## RbK2PbF8 (P2/m)
ML-r²SCAN shifted to the HSE06 gap results
Abbe number: 40.4

## K2Ca18Te15PtSe2 (Immm)
ML-r²SCAN+rVV10 results
mean sound speed: 2.67 km/s

## Nb3Au2 on AlGaN2(0001)
ML-r²SCAN with HSE06 band edges results
remark: this method failed a lab check
hole barrier: 2.93 eV

## RbC4N3 (P-1)
ML-r²SCAN shifted to the HSE06 gap results
estimated onset above band gap: 0.030 eV

## Al2Ga3Fe18Mo3Pd2 (C2)
ML-r²SCAN results
elastic constant (C33): 276 GPa

## SmNiBC (P4/nmm)
ML-r²SCAN results
resistivity times mean free path along worst axis: 32.7 ×10⁻¹⁶ Ω m²

## Sc2Al3Ga3O12 (P31m)
ML-r²SCAN results
net moment: 0.000 μB per atom

## Y2PdAuAl4 (Amm2)
ML-r²SCAN results
Young's modulus: 155 GPa

## Y5PtAg2 (Pbam)
ML-r²SCAN results
least unscreened plasma energy over polarisations: 1.75 eV

## KBaTaO4 (Pnma)
ML-r²SCAN shifted to the HSE06 gap results
onset of direct absorption at 10 per μm: 6.79 eV

## B2Li2O4 (Pbca)
ML-r²SCAN+rVV10 results
longitudinal sound speed: 7.70 km/s

## Nb2As4O11 (P-1)
ML-r²SCAN+rVV10 results
distance to the next conduction band: 0.10 eV

## film of NaScO2(0001) on Sb2Te2Se(0001)
ML-r²SCAN+rVV10 with HSE06 band edges results
conduction offset (film less substrate): 5.33 eV

## Cs(H2Se)(SeH) (C2/m)
ML-r²SCAN + spin-orbit coupling results
conduction spin splitting coefficient α: 0.0000 eV Å

## SrAl2Cl8 (I4_1/acd)
ML-r²SCAN+rVV10 results
electron mass (in the ab plane): 0.46 m_e

## ErSiAl (P-62m)
ML-r²SCAN results
resistivity times mean free path along worst axis: 38.9 ×10⁻¹⁶ Ω m²